Estimates for ideal, clean interfaces

NbN(100) [Fm-3m]/Li2Te(111) [Fm-3m] stack | ML-predicted r2SCAN+rVV10 (remark: this method failed a lab check: work of separation) | work of separation: 0.68 J/m²
TiB2(10-11) [P6/mmm]/BaNbO3(110) [Pm-3m] stack | ML-predicted r2SCAN+rVV10 | work of separation: 1.93 J/m²
Cmcm TiSi2(010) on Cc Ga2S3(010) | ML-predicted r2SCAN+rVV10 (remark: this method failed a lab check: work of separation) | work of separation: 1.27 J/m²
BN(111)A [F-43m]/SrCaGe(100) [Pnma] stack | ML-predicted r2SCAN+rVV10 | work of separation: 1.81 J/m²
Rh(111) on WO3(−101) (monoclinic tungsten trioxide structure) | ML-predicted r2SCAN+rVV10 (remark: this method failed a lab check: a work of adhesion's change between two substrates) | work of separation: 0.78 J/m²
VN(100) [Fm-3m]/Pt2Si3(0001) [P63/mmc] stack | ML-predicted r2SCAN+rVV10 | work of separation: 1.58 J/m²
V3B4(110) [Immm]/LaRh(010) [Cmcm] stack | ML-predicted r2SCAN+rVV10 | work of separation: 2.46 J/m²
Ti6Ge5(010) [Ibam]/Cu3VS4(110) [P-43m] stack | ML-predicted r2SCAN+rVV10 (remark: this method failed a lab check: work of separation) | work of separation: 2.49 J/m²
TiIr3(111) [Pm-3m]/ThTe(110) [Pm-3m] stack | ML-predicted r2SCAN+rVV10 | work of separation: 3.24 J/m²
LaSn3(110) [Pm-3m]/MoTe2(001) [P21/m] stack | ML-predicted r2SCAN+rVV10 | work of separation: 0.74 J/m²
Be(0001) [P63/mmc]/Pr2O3(110) [Ia-3] stack | ML-predicted r2SCAN+rVV10 (remark: this method failed a lab check: work of separation) | work of separation: 1.34 J/m²
ZrW2(110) [Fd-3m]/Cu3TaS4(110) [P-43m] stack | ML-predicted r2SCAN+rVV10 (remark: this method failed a lab check: work of separation) | work of separation: 3.07 J/m²